Output of a DFT surrogate for real and hypothetical materials (not calculations)

TiN (001)/Ta-terminated aluminium diboride-type TaB2 (0001) stack by ML-r²SCAN+rVV10 (remark: this method failed a lab check) -> W_sep 3.08 J/m²
Cs2ZnSnSe4 in P2/c, no. 13 by ML-HSE06 with spin-orbit coupling -> predicted bandgap 2.61 eV
amorphous Ti47La46Zn7 oxide by ML-r²SCAN with HSE06's shift (remark: a learned potential made the glass; this method failed a lab check) -> predicted band gap energy by the Tauc method 4.50 eV
InP (001) contacted by LaPt2 by ML-r2SCAN meta-GGA -> interfacial energy -0.01 J/m²
Mn2PtCuBi2 in P-6m2, no. 187 by ML-r2SCAN meta-GGA -> intrinsic resistivity at 300 K 32.0 micro-ohm cm
Ir in Ru at 650 K by ML-r2SCAN meta-GGA -> Gibbs free energy of grain boundary segregation -0.16 eV
amorphous Hf20Ba11.3Al3.4Si3O62.3 by ML-r²SCAN with HSE06's shift (remark: a learned potential made the glass; this method failed a lab check) -> predicted band gap energy by the Tauc method 5.56 eV
Rb3Cu5O4 in P1 by ML-r2SCAN meta-GGA -> ε(0) 7.1
PbHfO3/Ba0.5Pb0.5ZrO3 heterostructure, (001) orientation, at the in-plane lattice constant of BaZr0.75Sn0.25O3 by an ML model of a dielectric-dependent hybrid + spin-orbit coupling (remark: this method failed a lab check) -> band offset CBM(Ba0.5Pb0.5ZrO3) − CBM(PbHfO3) 0.87 eV
amorphous Al70Ba30 oxynitride with 50% N by ML-r²SCAN+rVV10 (remark: a learned potential made the glass) -> formation energy relative to the pure elements -2.18 eV per atom
MnCuS3 in P21/m, no. 11 by ML-r2SCAN meta-GGA -> K0 48.1 GPa
CaCoCuGe2 in I-4m2, no. 119 by ML-r2SCAN meta-GGA -> E_f -0.36 eV per atom
amorphous Ti19.2Te11.1Pb4.5O65.2 by ML-r²SCAN+rVV10 (remark: a learned potential made the glass) -> mass density (ρ) 5.16 g/cm^3
La2TiO5 (100) on an AgCu2PS4 (010) substrate by ML-r²SCAN+rVV10 (remark: this method failed a lab check) -> W_sep 0.85 J/m²
YNiBi (110) on a ZnO (10-10) substrate by ML-r²SCAN+rVV10 (remark: this method failed a lab check) -> W_sep 1.63 J/m²
EuGeH3SO7 in Pbcm, no. 57 by ML-r²SCAN+rVV10 -> predicted bandgap 0.23 eV